{"formula": "orthorhombic CaZnGeO4", "sg": "Imma, #74", "xc": "ML-r²SCAN", "conduction-band effective mass [m0]": 0.32}
{"formula": "trigonal HfTl5Ga2IBr14", "sg": "P-31m, #162", "xc": "ML-r²SCAN+rVV10", "conduction-band effective mass [m0]": 0.91}
{"formula": "monoclinic EuCl3·6H2O", "sg": "P2/c, #13", "xc": "ML-r²SCAN+rVV10", "conduction-band effective mass [m0]": 27.3}
{"formula": "tetragonal K4InI5", "sg": "I4/mmm, #139", "xc": "ML-r²SCAN+rVV10", "conduction-band effective mass [m0]": 0.41}
{"formula": "trigonal K3Lu(PO4)2", "sg": "P-3, #147", "xc": "ML-HSE06 with spin-orbit coupling where it matters, over all directions", "conduction-band effective mass [m0]": 0.49}
{"formula": "triclinic CaMnTe2", "sg": "P1, #1", "xc": "ML-r²SCAN+rVV10", "conduction-band effective mass [m0]": 1.43}
{"formula": "K2Cs2PuSe4", "sg": "C2/m", "xc": "ML-r²SCAN+rVV10", "conduction-band effective mass [m0]": 11.0}
{"formula": "monoclinic Y2CdPdO6", "sg": "P21/c, #14", "xc": "ML-r²SCAN+U", "conduction-band effective mass [m0]": 2.47}
{"formula": "monoclinic RbDyYInS4", "sg": "Cc, #9", "xc": "ML-r²SCAN+rVV10", "conduction-band effective mass [m0]": 0.78}
{"formula": "rhombohedral Sr3Pd3Se2SO3", "sg": "R3, #146", "xc": "ML-r²SCAN", "conduction-band effective mass [m0]": 0.72}
{"formula": "tetragonal La2BeN2I2", "sg": "I4/mmm, #139", "xc": "ML-r²SCAN+rVV10", "conduction-band effective mass [m0]": 0.56}
{"formula": "SrAl2O4", "sg": "P21/m", "xc": "ML-r²SCAN", "conduction-band effective mass [m0]": 0.74}
{"formula": "cubic RbLaTi2O6", "sg": "Pm-3m, #221", "xc": "ML-r²SCAN+rVV10", "conduction-band effective mass [m0]": 0.73}
{"formula": "rhombohedral BaGe(BO3)2", "sg": "R-3, #148", "xc": "ML-r²SCAN", "conduction-band effective mass [m0]": 0.91}
{"formula": "Cu2CdSiS4", "sg": "I-42m", "xc": "ML-HSE06 with spin-orbit coupling where it matters, over all directions", "conduction-band effective mass [m0]": 0.246}
{"formula": "monoclinic Fe11O17", "sg": "C2/c, #15", "xc": "ML-r²SCAN+U", "conduction-band effective mass [m0]": 3.9}